| crystal | method | remark | material density [g cm⁻³] |
|---|---|---|---|
| non-crystalline Ag₀.₁₈Ge₀.₁₄Te₀.₆₈ | ML-r2SCAN+rVV10 | a learned potential made the glass | 6.28 |
| amorphous Si34Al25Co25C16 oxide | ML-r2SCAN+rVV10 | a learned potential made the glass | 2.97 |
| amorphous Hf48La35Ga17 oxide | ML-r2SCAN+rVV10 | a learned potential made the glass | 7.56 |
| amorphous Sb20Fe48Sn32 | ML-r2SCAN+rVV10 | a learned potential made the glass | 7.34 |
| non-crystalline Ga₀.₀₉Ge₀.₁₉Te₀.₃₂Se₀.₄ | ML-r2SCAN+rVV10 | a learned potential made the glass | 4.85 |
| a-Fe₀.₅₉Ta₀.₁₂B₀.₂₉ | ML-r2SCAN | a learned potential made the glass | 9.07 |
| non-crystalline Ge₀.₁₈Sb₀.₂₅S₀.₅₇ | ML-r2SCAN+rVV10 | a learned potential made the glass | 3.73 |
| non-crystalline Ta₀.₆₅Ge₀.₁₅Hf₀.₁₁Ti₀.₀₉O₂.₃₂₅ | ML-r2SCAN+rVV10 | a learned potential made the glass | 6.94 |
| amorphous Al55Zr27Si18 oxide | ML-r2SCAN+rVV10 | a learned potential made the glass | 3.71 |
| non-crystalline Te₀.₅₅In₀.₄₅O₁.₇₇₅ | ML-r2SCAN+rVV10 | a learned potential made the glass | 5.97 |
| non-crystalline Nb₀.₅₆Hf₀.₄₄O₂.₂₈ | ML-r2SCAN+rVV10 | a learned potential made the glass | 6.25 |
| non-crystalline Ge₀.₃₅Te₀.₅₂S₀.₁₃ | ML-r2SCAN+rVV10 | a learned potential made the glass | 5.00 |
| amorphous Ta37Zr34Hf19Lu10 oxide | ML-r2SCAN+rVV10 | a learned potential made the glass | 7.57 |
| non-crystalline silicon calcium oxynitride (Ca/(Si+Ca) = 0.37, N/(N+O) = 0.13) | ML-r2SCAN+rVV10 | a learned potential made the glass | 2.75 |
| 55SnO2-21.9In2O3-20GeO2-3.1Al2O3 glass (mol%) | ML-r2SCAN+rVV10 | a learned potential made the glass | 6.25 |
| non-crystalline Sb₀.₄₃Se₀.₂₁S₀.₃₆ | ML-r2SCAN+rVV10 | a learned potential made the glass | 4.60 |